amorphous Bi0.34Ge0.35Sb0.31 was studied in ML-r²SCAN+rVV10 (remark: a learned potential made the glass), where its modulus of elasticity equals 38.0 GPa.
amorphous Ni0.83P0.17 was studied in ML-r2SCAN (remark: a learned potential made the glass; the modulus is about 15% above a fully relaxed glass's), where its modulus of elasticity equals 118 GPa.
Within ML-r²SCAN+rVV10, amorphous Si65Ta35 oxide (remark: a learned potential made the glass) is found to have a modulus of elasticity of 69 GPa.
Within ML-r²SCAN+rVV10, amorphous Sb36Ge19Se45 (remark: a learned potential made the glass) is found to have a modulus of elasticity of 24.7 GPa.
amorphous Fe65B15P15Co5 was studied in ML-r2SCAN (remark: a learned potential made the glass; the modulus is about 15% above a fully relaxed glass's), where its modulus of elasticity equals 165 GPa.
Within ML-r²SCAN+rVV10, amorphous Ge88O6H6 at 2.171 g/cm³ (remark: a learned potential made the glass) is found to have a modulus of elasticity of 86 GPa.
Within ML-r2SCAN, amorphous Sc0.61Co0.22Sr0.13B0.04 (remark: a learned potential made the glass; the modulus is about 15% above a fully relaxed glass's) is found to have a modulus of elasticity of 41.2 GPa.
Within ML-r²SCAN+rVV10, amorphous Sb0.11Te0.45Se0.44 (remark: a learned potential made the glass) is found to have a modulus of elasticity of 18.0 GPa.
amorphous Nb0.44Si0.25Se0.31 was studied in ML-r²SCAN+rVV10 (remark: a learned potential made the glass), where its modulus of elasticity equals 96 GPa.
Within ML-r²SCAN+rVV10, amorphous hafnium aluminum oxynitride (Al/(Hf+Al) = 0.44, N/(N+O) = 0.19) (remark: a learned potential made the glass) is found to have a modulus of elasticity of 162 GPa.
Within ML-r²SCAN+rVV10, amorphous Al55Au45 oxide (remark: a learned potential made the glass) is found to have a modulus of elasticity of 97 GPa.
Within ML-r²SCAN+rVV10, amorphous Zr64Te36 oxide (remark: a learned potential made the glass) is found to have a modulus of elasticity of 84 GPa.
amorphous Al–Ge–Se (20 at.% Al, 50 at.% Ge and 30 at.% Se) was studied in ML-r²SCAN+rVV10 (remark: a learned potential made the glass), where its modulus of elasticity equals 66 GPa.
Within ML-r²SCAN+rVV10, amorphous tantalum hafnium oxynitride (Hf/(Ta+Hf) = 0.47, N/(N+O) = 0.4) (remark: a learned potential made the glass) is found to have a modulus of elasticity of 152 GPa.
Within ML-r²SCAN+rVV10, amorphous hafnium silicon oxynitride (Si/(Hf+Si) = 0.5, N/(N+O) = 0.54) (remark: a learned potential made the glass) is found to have a modulus of elasticity of 157 GPa.
Within ML-r²SCAN+rVV10, amorphous Si48Al31Ba21 oxide (remark: a learned potential made the glass) is found to have a modulus of elasticity of 65 GPa.
amorphous B-H-Si-N (19 at.% H, 16 at.% Si and 5 at.% N, balance B, 2.643 g/cm3) was studied in ML-r²SCAN+rVV10 (remark: a learned potential made the glass), where its modulus of elasticity equals 289 GPa.
amorphous Ca0.23W0.06As0.36Se0.35 was studied in ML-r²SCAN+rVV10 (remark: a learned potential made the glass), where its modulus of elasticity equals 29.0 GPa.
amorphous strontium phosphorus oxynitride (P/(Sr+P) = 0.12, N/(N+O) = 0.1) was studied in ML-r²SCAN+rVV10 (remark: a learned potential made the glass), where its modulus of elasticity equals 55 GPa.
Within ML-r²SCAN+rVV10, amorphous Ga0.32Ge0.35Te0.33 (remark: a learned potential made the glass) is found to have a modulus of elasticity of 52.1 GPa.
Within ML-r2SCAN, amorphous Fe0.47Co0.12Ta0.05B0.36 (remark: a learned potential made the glass; the modulus is about 15% above a fully relaxed glass's) is found to have a modulus of elasticity of 217 GPa.
Within ML-r²SCAN+rVV10, amorphous hafnium silicon aluminum zirconium oxynitride (Si/(Hf+Si+Al+Zr) = 0.25, Al/(Hf+Si+Al+Zr) = 0.21, Zr/(Hf+Si+Al+Zr) = 0.18, N/(N+O) = 0.44) (remark: a learned potential made the glass) is found to have a modulus of elasticity of 155 GPa.
a-La2O3–WO3–SnO2–SrO (33.3 mol% La2O3, 24 mol% WO3, 24 mol% SnO2, 18.7 mol% SrO) was studied in ML-r²SCAN+rVV10 (remark: a learned potential made the glass), where its modulus of elasticity equals 73 GPa.
Within ML-r²SCAN+rVV10, amorphous Si0.37Ge0.33Al0.3O1.85 (remark: a learned potential made the glass) is found to have a modulus of elasticity of 68 GPa.